ML estimates for materials that may not exist (not simulated directly):

HgMg2O3 (R-3m), interstitial O | ML-HSE06 (remark: further charges may be stable) | transition level above valence band (+1/0) 0.57 eV
AlSb(001) contacted by PtSn4 | ML-r2SCAN | interface energy 0.45 J/m²
Ti4Fe9Ga3 (Pm-3m) | ML-r2SCAN | formation energy -0.15 eV per atom
amorphous B0.49Ga0.37Nb0.14O1.64 | ML-r²SCAN+rVV10 (remark: a learned potential made the glass) | formation energy -2.37 eV/atom
orthorhombic BaCl2(100) covered by fcc Al(100) | ML-r²SCAN+rVV10 with HSE06 band edges (remark: this method failed a lab check) | electron barrier 2.13 eV
bilayer V2Te2O7F2 | ML-r²SCAN+rVV10 (remark: this method failed a lab check) | work of separation 0.795 J/m²
Ga2Al2As2O9 (Pbam), Li interstitial, under the most favorable growth conditions for the defect | ML-r²SCAN with HSE06 band edges (remark: further charges may be stable) | formation energy with Fermi level in mid gap 1.21 eV
Ca9In4Ag9Hg2 (P4/mmm) | ML-r2SCAN | bulk modulus 46.6 GPa
K2Ra2Zn2As2S11 (P2_1/c) | ML-r²SCAN+rVV10 | hole mass 3.3 m_e
Zr2CoIrBi2 (Pm), Co vacancy hopping, ion charge: 2, path: the easiest | ML-r²SCAN on a learned potential's paths | migration barrier 2.25 eV
PtSi(011) with a Cr(110) overlayer | ML-r²SCAN+rVV10 (remark: this method failed a lab check) | work of separation 3.48 J/m²
amorphous Ta0.69Zn0.22Si0.09O2.12 | ML-r²SCAN+rVV10 (remark: a learned potential made the glass) | Young's modulus 90 GPa
beryllium orthovanadate (R3), interstitial Be | ML-DD-RSH-CAM (remark: further charges may be stable) | transition level above valence band (0/-1) 5.36 eV
Y2Bi2SeO5 (Cmmm) | ML-r2SCAN | static dielectric constant 45.6
dizirconium silicide (P4/nmm) | ML-r²SCAN+rVV10 | estimated band gap 0.00 eV
Bi2NiGeO6 (C2/c) | ML-r²SCAN+U, averaged at 300 K | mean hole mass 3.02 mₑ
NiPd2Si3 (P2_12_12_1) | ML-r2SCAN | bulk modulus 172 GPa
SiSeS (P2_1/c), F at the Se position | ML-r²SCAN+rVV10 with HSE06 band edges (remark: further charges may be stable) | transition level above valence band (+1/0) 1.57 eV
bilayer VI2 | ML-r²SCAN+rVV10 (remark: this method failed a lab check) | work of separation 0.206 J/m²
Cr4ZnC2P (P-6m2) | ML-r2SCAN | bulk modulus 141 GPa
(02-21)-oriented Zr4N2Sb3Os3 surface (R-3m) | ML-r2SCAN | surface energy 1.29 J/m²
(011)-oriented MgNi surface (Cmcm) | ML-r2SCAN | surface energy 1.31 J/m²
cubic Xe(111) covered by cubic TiRu(110) | ML-r²SCAN+rVV10 with HSE06 band edges (remark: this method failed a lab check) | electron barrier 2.63 eV
Zr2Ag on 4H-SiC(0001) | ML-r2SCAN | interface energy 1.02 J/m²